Throughout this document, values are a machine-learned model's estimates of what the named functional would produce, not calculations or measurements. Some random noise has been added.

The defect binding energy (pair and separate parts all uncharged, positive means bound) for Ge at a site normally held by C next to a single Cl interstitial in C, according to ML-estimated HSE06, is about 1.6 eV.
The pairwise binding energy that ML-estimated HSE06 assigns to Au substituting for Hf directly beside As at a site normally held by O in HfO2 (P21/c) (remark: all defects neutral) is 3.2 eV.
Density functional theory with ML-estimated HSE06 puts the pair binding strength (energy by which the neutral pair lies below its separate neutral constituents) for a pair of adjacent defects in monolayer MoS2 comprising a single Sb atom replacing Mo and an adsorbed Cr atom at 3.1 eV.
The ML-estimated HSE06 data give the binding energy for the nearest-neighbour configuration of an extra F atom between lattice sites and a single Cl atom replacing O in monoclinic ZrO2 (remark: all defects neutral) as about 3.4 eV.
